As2F11NS — ML-estimated average volume per atom: 16.00 Å³
It is well established that the ML-estimated atomic volume of Sr2V4Cd3O15 is 13.4 Å³.
Pr2Zn2GeO7 has a room-temperature ML-estimated volume per atom of 13.89 Å³.